a-Al$_{0.45}$Y$_{0.25}$La$_{0.23}$Si$_{0.07}$O$_{1.53}$ by ML-DFT (r2SCAN) (remark: a learned potential made the glass) => predicted E$_{g}$ (with band tails) 4.23 eV
a-S$_{0.51}$Se$_{0.31}$Ga$_{0.14}$Si$_{0.04}$ by ML-r2SCAN+D3 (remark: a learned potential made the glass) => predicted bandgap energy with band tails omitted 1.50 eV
amorphous As66Al34 oxynitride with 29% N by ML-DFT (r2SCAN) (remark: a learned potential made the glass) => predicted E$_{g}$ (with band tails) 2.69 eV
a-Y$_{0.6}$Al$_{0.17}$La$_{0.12}$Si$_{0.11}$O$_{1.55}$ by ML-hybrid DFT (HSE06) (remark: a learned potential made the glass) => predicted E$_{g}$ (with band tails) 5.18 eV
a-Se$_{0.36}$Ge$_{0.29}$Te$_{0.2}$Sb$_{0.08}$Si$_{0.07}$ by ML-r2SCAN+D3 (remark: a learned potential made the glass) => predicted bandgap energy with band tails omitted 1.35 eV
a-S$_{0.59}$Ge$_{0.16}$Se$_{0.14}$Si$_{0.06}$Sb$_{0.05}$ by ML-r2SCAN+D3 (remark: a learned potential made the glass) => predicted bandgap energy with band tails omitted 2.22 eV
amorphous Si11Ga15Te74 by ML-hybrid DFT (HSE06) (remark: a learned potential made the glass) => predicted bandgap energy with band tails omitted 1.40 eV
amorphous As83Ta13Mg4 oxide by ML-DFT (r2SCAN) (remark: a learned potential made the glass) => predicted E$_{g}$ (with band tails) 3.31 eV
a-Si$_{0.65}$Al$_{0.3}$La$_{0.05}$O$_{1.82}$ by ML-hybrid DFT (HSE06) (remark: a learned potential made the glass) => predicted E$_{g}$ (with band tails) 5.73 eV
amorphous Se32Si24Ga12S27Te5 by ML-r2SCAN+D3 (remark: a learned potential made the glass) => predicted bandgap energy with band tails omitted 2.13 eV
a-Al$_{0.63}$Si$_{0.24}$Sc$_{0.13}$O$_{1.62}$ by ML-hybrid DFT (HSE06) (remark: a learned potential made the glass) => predicted E$_{g}$ (with band tails) 5.53 eV
a-Se$_{0.65}$S$_{0.18}$Si$_{0.11}$Ge$_{0.06}$ by ML-hybrid DFT (HSE06) (remark: a learned potential made the glass) => predicted bandgap energy with band tails omitted 2.55 eV
amorphous Si49Ta33Mg18 oxynitride with 28% N by ML-DFT (r2SCAN) (remark: a learned potential made the glass) => predicted E$_{g}$ (with band tails) 2.70 eV
a-Si$_{0.44}$Ti$_{0.24}$Al$_{0.18}$La$_{0.14}$O$_{1.84}$ by ML-DFT (r2SCAN) (remark: a learned potential made the glass) => predicted E$_{g}$ (with band tails) 3.29 eV
a-S$_{0.64}$As$_{0.17}$Se$_{0.1}$Ga$_{0.09}$ by ML-r2SCAN+D3 (remark: a learned potential made the glass) => predicted bandgap energy with band tails omitted 1.72 eV
a-Se$_{0.42}$As$_{0.27}$S$_{0.17}$Ge$_{0.14}$ by ML-r2SCAN+D3 (remark: a learned potential made the glass) => predicted bandgap energy with band tails omitted 1.84 eV